glassy As₁₂Ge₆Zr₈₂ by ML-r²SCAN with HSE06's shift (remark: a learned potential made the glass; this method failed a lab check) => predicted Tauc optical gap 2.71 eV
P₅Te₄₁Se₅₄ glass by ML-r²SCAN with HSE06's shift (remark: a learned potential made the glass; this method failed a lab check) => predicted Tauc optical gap 0.82 eV
94.2HfO₂–5.8B₂O₃ glass (mol%) by ML-r²SCAN with HSE06's shift (remark: a learned potential made the glass; this method failed a lab check) => predicted Tauc optical gap 5.51 eV
amorphous Ta68Zn32 oxide by ML-r²SCAN with HSE06's shift (remark: a learned potential made the glass; this method failed a lab check) => predicted Tauc optical gap 4.71 eV
amorphous Ba92Mo8 oxide by ML-r²SCAN with HSE06's shift (remark: a learned potential made the glass; this method failed a lab check) => predicted Tauc optical gap 3.55 eV
92.5GeO₂–7.5Y₂O₃ glass (mol%) by ML-r²SCAN with HSE06's shift (remark: a learned potential made the glass; this method failed a lab check) => predicted Tauc optical gap 4.62 eV
Ge₁₆Te₅₁Se₃₃ glass by ML-r²SCAN with HSE06's shift (remark: a learned potential made the glass; this method failed a lab check) => predicted Tauc optical gap 0.87 eV
Ge₂₉B₃₅Te₃₆ glass by ML-r²SCAN with HSE06's shift (remark: a learned potential made the glass; this method failed a lab check) => predicted Tauc optical gap 0.92 eV
66TiO₂–34HfO₂ glass (mol%) by ML-r²SCAN with HSE06's shift (remark: a learned potential made the glass; this method failed a lab check) => predicted Tauc optical gap 4.12 eV
83SiO₂–9ZnO–8ZrO₂ glass (mol%) by ML-r²SCAN with HSE06's shift (remark: a learned potential made the glass; this method failed a lab check) => predicted Tauc optical gap 6.03 eV
amorphous Al58Ta42 oxide by ML-r²SCAN with HSE06's shift (remark: a learned potential made the glass; this method failed a lab check) => predicted Tauc optical gap 4.92 eV
Ge₃₄Se₅₃S₁₃ glass by ML-r²SCAN with HSE06's shift (remark: a learned potential made the glass; this method failed a lab check) => predicted Tauc optical gap 1.58 eV
58Lu₂O₃–25La₂O₃–17Nb₂O₅ glass (mol%) by ML-r²SCAN with HSE06's shift (remark: a learned potential made the glass; this method failed a lab check) => predicted Tauc optical gap 4.54 eV
amorphous Si90Ti10 oxide by ML-r²SCAN with HSE06's shift (remark: a learned potential made the glass; this method failed a lab check) => predicted Tauc optical gap 5.22 eV
68.4ZrO₂–31.6Ta₂O₅ glass (mol%) by ML-r²SCAN with HSE06's shift (remark: a learned potential made the glass; this method failed a lab check) => predicted Tauc optical gap 4.79 eV
54.7ZrO₂–29.1TiO₂–8.7Ta₂O₅–7.6Nb₂O₅ glass (mol%) by ML-r²SCAN with HSE06's shift (remark: a learned potential made the glass; this method failed a lab check) => predicted Tauc optical gap 4.31 eV
49.3Al₂O₃–26.9SiO₂–23.9SrO glass (mol%) by ML-r²SCAN with HSE06's shift (remark: a learned potential made the glass; this method failed a lab check) => predicted Tauc optical gap 5.77 eV
As₂₈In₄Te₆₈ glass by ML-r²SCAN with HSE06's shift (remark: a learned potential made the glass; this method failed a lab check) => predicted Tauc optical gap 0.67 eV
74.2HfO₂–22.6La₂O₃–3.1Y₂O₃ glass (mol%) by ML-r²SCAN with HSE06's shift (remark: a learned potential made the glass; this method failed a lab check) => predicted Tauc optical gap 5.46 eV
43.6Bi₂O₃–38.2Ta₂O₅–18.2HfO₂ glass (mol%) by ML-r²SCAN with HSE06's shift (remark: a learned potential made the glass; this method failed a lab check) => predicted Tauc optical gap 3.95 eV
92TiO₂–8TeO₂ glass (mol%) by ML-r²SCAN with HSE06's shift (remark: a learned potential made the glass; this method failed a lab check) => predicted Tauc optical gap 3.84 eV
amorphous Ge30Sb70 by ML-r²SCAN with HSE06's shift (remark: a learned potential made the glass; this method failed a lab check) => predicted Tauc optical gap 0.27 eV
92.3Al₂O₃–7.7TiO₂ glass (mol%) by ML-r²SCAN with HSE06's shift (remark: a learned potential made the glass; this method failed a lab check) => predicted Tauc optical gap 4.40 eV
65.9ZrO₂–13.6Ta₂O₅–20.5SiO₂ glass (mol%) by ML-r²SCAN with HSE06's shift (remark: a learned potential made the glass; this method failed a lab check) => predicted Tauc optical gap 5.01 eV